Properties predicted by machine learning for possibly hypothetical materials

Hf3Ge2(100) [P4/mbm] deposited on TlF(100) [Pbcm]; ML-r2SCAN+rVV10 with HSE06 band edges (remark: this method failed a lab check); electron barrier height: 0.5 eV
LaMg3(111) [Fm-3m] deposited on Ba2OTe(001) [P4/nmm]; ML-r2SCAN+rVV10 with HSE06 band edges (remark: this method failed a lab check); electron barrier height: 0.1 eV
Ta(110) [Im-3m] deposited on Tm2O3(110) [Ia-3]; ML-r2SCAN+rVV10 with HSE06 band edges (remark: this method failed a lab check; 4f levels left out); electron barrier height: 1.3 eV
ZrSi2(001) [Cmcm] deposited on GeTe(100) [Fm-3m]; ML-r2SCAN+rVV10 with HSE06 band edges (remark: this method failed a lab check); electron barrier height: 0.4 eV
P63/mmc AuSn(10-11) on Pca21 ZrO2(100); ML-r2SCAN+rVV10 with HSE06 band edges (remark: this method failed a lab check); electron barrier height: 1.4 eV
TiN(100) [Fm-3m] deposited on PbZrO3(011) [Pbam]; ML-r2SCAN+rVV10 with HSE06 band edges (remark: this method failed a lab check); electron barrier height: 0.4 eV
P-62m Pd2Ge(11-21) on P63/mmc YCuO2(11-20); ML-r2SCAN+rVV10 with HSE06 band edges (remark: this method failed a lab check); electron barrier height: 2.3 eV
P4/mmm CoPt(001) on P41212 TeO2(100); ML-r2SCAN+rVV10 with HSE06 band edges (remark: this method failed a lab check); electron barrier height: 2.0 eV
Y2C(10-14) [R-3m] deposited on BaAu2P4(001) [Fddd]; ML-r2SCAN+rVV10 with HSE06 band edges (remark: this method failed a lab check); electron barrier height: 0.2 eV
TiSe2(0001) [P-3m1] deposited on Er2O2Se(0001) [P-3m1]; ML-r2SCAN+rVV10 with HSE06 band edges (remark: this method failed a lab check; 4f levels left out); electron barrier height: 3.0 eV
Fm-3m Fe3Si(111) on Fm-3m MgO(100), fit 2; ML-r2SCAN+rVV10 with HSE06 band edges (remark: this method failed a lab check); electron barrier height: 2.6 eV
Os(10-11) [P6_3/mmc] deposited on CuAlO2(10-10) [P6_3/mmc]; ML-r2SCAN+rVV10 with HSE06 band edges (remark: this method failed a lab check); electron barrier height: 1.8 eV
Au(111) [Fm-3m] deposited on HgF2(111) [Fm-3m]; ML-r2SCAN+rVV10 with HSE06 band edges (remark: this method failed a lab check); electron barrier height: 0.0 eV
Ag(111) [Fm-3m] deposited on CaCl2(100) [Pnnm]; ML-r2SCAN+rVV10 with HSE06 band edges (remark: this method failed a lab check); electron barrier height: 2.9 eV
Pnma Ni2Ge(101) on P42/mnm SnO2(100), fit 2; ML-r2SCAN+rVV10 with HSE06 band edges (remark: this method failed a lab check); electron barrier height: -0.2 eV
Ni2Ge(100) [Pnma] deposited on HfS2(0001) [P-3m1]; ML-r2SCAN+rVV10 with HSE06 band edges (remark: this method failed a lab check); electron barrier height: 0.3 eV